Learned estimates of DFT results for materials that may not exist (not simulated directly).

With ML-r²SCAN+rVV10, we obtain for a neutral iodine-site vacancy in cubic Ba3InI3 (I4132) (I-rich) a defect formation enthalpy ΔHf of 3.63 eV. With ML-r²SCAN, we obtain for a (1 1 0)-oriented surface of tetragonal ReTaC (P4/nmm) a workfunction of 4.39 eV.